Estimated by a model fitted to DFT

surrogate HSE predicts that a K-on-Zr substitution paired with a Sc-on-Zr substitution in baddeleyite (zirconia) has a binding energy of the complex (Fermi level at the host's own trapped hole's level, isolated defects minus complex) of 0.26 eV.

ML-HSE predicts that Ca on Zn's site next to interstitial Co in zinc-blende ZnS (space group F-43m) has a binding energy of the complex (Ca$_{Zn}^{0}$ + Co$_{i}^{-1}$ ⇌ (Ca$_{Zn}$-Co$_{i}$)$^{-1}$, isolated defects minus complex) of 0.23 eV.

estimated HSE predicts that As on In's site next to Sr on In's site in zinc-blende InP (space group F-43m) has a binding energy of the complex (As$_{In}^{0}$ + Sr$_{In}^{-1}$ ⇌ (As$_{In}$-Sr$_{In}$)$^{-1}$, isolated defects minus complex) of 0.37 eV.

ML-HSE gives a Ge-on-Si substitution paired with a Na-on-C substitution in 4H-silicon carbide a binding energy of the complex (Ge$_{Si}^{0}$ + Na$_{C}^{+1}$ ⇌ (Ge$_{Si}$-Na$_{C}$)$^{+1}$, isolated defects minus complex) of 0.43 eV.

ML-HSE gives an As-on-Si substitution paired with an interstitial C atom in α-quartz silica (space group P3$_{2}$21) a binding energy of the complex (neutral pair from neutral constituents, isolated defects minus complex) of 2.51 eV.

ML-HSE gives a Li-on-Hf substitution paired with an interstitial Co atom in m-hafnium oxide a binding energy of the complex (neutral pair from neutral constituents, isolated defects minus complex) of 7.16 eV.

ML-predicted HSE predicts that an Al-on-Ga substitution paired with a Mo-on-Ga substitution in monoclinic gallium oxide has a binding energy of the complex (Fermi level at the host's own trapped hole's level, isolated defects minus complex) of -0.08 eV.

ML-predicted HSE predicts that a Na-on-Ga substitution paired with a Zn-on-Ga substitution in gallium nitride (GaN) has a binding energy of the complex (E$_{F}$ at the VBM, isolated defects minus complex) of 1.07 eV.

ML-HSE gives Ge on Sn's site next to Si on Sn's site in rutile SnO2 (space group P42/mnm) a binding energy of the complex (Ge$_{Sn}^{+1}$ + Si$_{Sn}^{+1}$ ⇌ (Ge$_{Sn}$-Si$_{Sn}$)$^{+2}$, isolated defects minus complex) of 0.09 eV.

estimated HSE gives a Cl-on-N substitution paired with a S-on-N substitution in aluminum nitride (AlN) a binding energy of the complex (neutral pair from neutral constituents, isolated defects minus complex) of 0.24 eV.

ML-estimated HSE predicts that an interstitial Mn atom paired with an interstitial Mn atom in silicon (Si) has a binding energy of the complex (Mn$_{i}^{0}$ + Mn$_{i}^{0}$ ⇌ (Mn$_{i}$-Mn$_{i}$)$^{0}$, isolated defects minus complex) of 1.13 eV.

ML-estimated HSE predicts that a Li-on-Ga substitution paired with a Re-on-Ga substitution in gallium arsenide (GaAs) has a binding energy of the complex (E$_{F}$ at the CBM, isolated defects minus complex) of 0.01 eV.

ML-HSE predicts that an interstitial H atom paired with an interstitial Ni atom in carbon (C) (space group Fd-3m) has a binding energy of the complex (neutral pair from neutral constituents, isolated defects minus complex) of 1.41 eV.

ML-HSE predicts that a C-on-S substitution paired with a Te-on-S substitution in 2H-tungsten disulfide (space group P6$_{3}$/mmc) has a binding energy of the complex (C$_{S}^{-1}$ + Te$_{S}^{0}$ ⇌ (C$_{S}$-Te$_{S}$)$^{-1}$, isolated defects minus complex) of 0.23 eV.

estimated HSE gives a Fe-on-Al substitution paired with an In-on-Al substitution in alpha-alumina a binding energy of the complex (Fe$_{Al}^{-1}$ + In$_{Al}^{0}$ ⇌ (Fe$_{Al}$-In$_{Al}$)$^{-1}$, isolated defects minus complex) of 0.1 eV.

ML-estimated HSE gives a N-on-O substitution paired with an interstitial Be atom in bixbyite indium oxide a binding energy of the complex (N$_{O}^{+3}$ + Be$_{i}^{+2}$ ⇌ (N$_{O}$-Be$_{i}$)$^{+5}$, isolated defects minus complex) of -1.69 eV.

ML-HSE predicts that a Ga-on-Cd substitution paired with an I-on-Te substitution in cadmium telluride (CdTe) has a binding energy of the complex (Ga$_{Cd}^{+1}$ + I$_{Te}^{+1}$ ⇌ (Ga$_{Cd}$-I$_{Te}$)$^{+2}$, isolated defects minus complex) of -0.35 eV.

surrogate HSE predicts that a Ge-on-Ti substitution paired with an interstitial Na atom in anatase (titanium dioxide) has a binding energy of the complex (Ge$_{Ti}^{0}$ + Na$_{i}^{+1}$ ⇌ (Ge$_{Ti}$-Na$_{i}$)$^{+1}$, isolated defects minus complex) of 0.11 eV.

ML-HSE predicts that an Ag-on-Hf substitution paired with a Ba-on-Hf substitution in zircon-type hafnium silicate has a binding energy of the complex (Ag$_{Hf}^{-1}$ + Ba$_{Hf}^{-2}$ ⇌ (Ag$_{Hf}$-Ba$_{Hf}$)$^{-3}$, isolated defects minus complex) of 0.27 eV.

ML-predicted HSE predicts that an Ag-on-Mo substitution paired with a Fe-on-Mo substitution in 2H-molybdenum disulfide has a binding energy of the complex (Ag$_{Mo}^{0}$ + Fe$_{Mo}^{0}$ ⇌ (Ag$_{Mo}$-Fe$_{Mo}$)$^{0}$, isolated defects minus complex) of 0.12 eV.

surrogate HSE gives a Cu-on-Zn substitution paired with a Sr-on-Zn substitution in zinc oxide (ZnO) a binding energy of the complex (E$_{F}$ at the VBM, isolated defects minus complex) of 0.14 eV.

estimated HSE gives Mo on B's site next to interstitial Cu in h-BN (space group P63/mmc) a binding energy of the complex (Mo$_{B}^{0}$ + Cu$_{i}^{-1}$ ⇌ (Mo$_{B}$-Cu$_{i}$)$^{-1}$, isolated defects minus complex) of 2.12 eV.

ML-predicted HSE predicts that a Re-on-Sc substitution paired with a Zn-on-Sc substitution in cubic scandium oxide has a binding energy of the complex (E$_{F}$ at midgap, isolated defects minus complex) of 0.84 eV.

surrogate HSE predicts that a Sc-on-Mg substitution paired with an interstitial Mn atom in magnesium oxide (MgO) has a binding energy of the complex (Sc$_{Mg}^{+1}$ + Mn$_{i}^{-1}$ ⇌ (Sc$_{Mg}$-Mn$_{i}$)$^{0}$, isolated defects minus complex) of 1.03 eV.